Estimated by a model fitted to DFT

Task: estimate the estimated r2SCAN+rVV10 result for Pm-3n V3Si(100) on Pm-3m Ti3AlC(100).
Answer: W_sep 3.74 J m-2

Q: What does estimated r2SCAN+rVV10 give for Ti4O5(101) [I4/m] on top of CoSi2(111) [Fm-3m]?
A: The W_sep is 3.74 J m-2.